Calculated results with some random noise added

{"compound": "alpha-Al2O3", "space_group": "R-3c", "system": "Cl–vacancy defect pair (ClO–VO)", "method": "approximate HSE06", "binding energy of the complex (positive if bound) for (Cl_O-V_O)^{3+} formed from Cl_O^{1+} + V_O^{2+} [eV]": -0.14}
{"compound": "hexagonal La2O3", "system": "O–O defect pair (O_i–O_i)", "method": "approximate HSE06", "binding energy of the complex (positive if bound) for neutral pair from neutral constituents [eV]": -0.7}
{"compound": "HfO2", "space_group": "Pca21", "system": "Si on Hf's site next to Zr on Hf's site", "method": "approximate HSE06", "trap level Et − Ev (0/1+) [eV]": 1.11}
{"compound": "4H-SiC", "system": "interstitial P diffusion, q=+3", "method": "approximate r²SCAN", "energy barrier for migration within the (0 0 1) plane [eV]": 1.24}
{"compound": "cubic Sc2O3", "system": "Mg–Mg defect pair (MgSc–MgSc)", "method": "approximate HSE06", "binding energy of the complex (positive if bound) for neutral pair from neutral constituents [eV]": 0.97}
{"compound": "GaSb", "system": "Zn–vacancy defect pair (ZnGa–VSb)", "method": "approximate HSE06", "remark": "v_Sb can rearrange into a lower defect", "binding energy of the complex (positive if bound) for (Zn_Ga-V_Sb)^{0} formed from Zn_Ga^{1-} + V_Sb^{1+} [eV]": 0.47}
{"compound": "AlN", "system": "Ga–vacancy defect pair (GaAl–VN)", "method": "approximate HSE06", "trap level Et − Ev (2-/1-) [eV]": 5.08}
{"compound": "CaF2", "space_group": "Fm-3m", "system": "Y–vacancy defect pair (YCa–VCa)", "method": "approximate HSE06", "remark": "the host may rearrange around Y_Ca–v_Ca(+1); the host may rearrange around v_Ca(0)", "binding energy of the complex (positive if bound) for (Y_Ca-V_Ca)^{1+} formed from Y_Ca^{1+} + V_Ca^{0} [eV]": 0.43}
{"compound": "β-Ga2O3", "system": "Be–Fe defect pair (BeGa–FeGa)", "method": "approximate HSE06", "binding energy of the complex (positive if bound) for (Be_Ga-Fe_Ga)^{0} formed from Be_Ga^{0} + Fe_Ga^{0} [eV]": 0.19}
{"compound": "m-ZrO2", "system": "Ge–O defect pair (Ge_Zr–O_i)", "method": "approximate HSE06", "binding energy of the complex (positive if bound) for (Ge_Zr-O_i)^{1+} formed from Ge_Zr^{0} + O_i^{1+} [eV]": 0.53}
{"compound": "MgO", "system": "Ga–Ti defect pair (GaMg–TiMg)", "method": "approximate HSE06", "binding energy of the complex (positive if bound) for (Ga_Mg-Ti_Mg)^{2+} formed from Ga_Mg^{1+} + Ti_Mg^{1+} [eV]": -0.56}
{"compound": "α-quartz GeO2", "space_group": "P3121", "system": "Hf on Ge's site next to Y on Ge's site", "method": "approximate HSE06", "remark": "the host may rearrange around Hf_Ge–Y_Ge(+1); a lower state of Hf_Ge–Y_Ge(+1) may be missing; Y_Ge can rearrange into a lower defect; the host may rearrange around Y_Ge(+1)", "binding energy of the complex (positive if bound) for (Hf_Ge-Y_Ge)^{1+} formed from Hf_Ge^{0} + Y_Ge^{1+} [eV]": 0.74}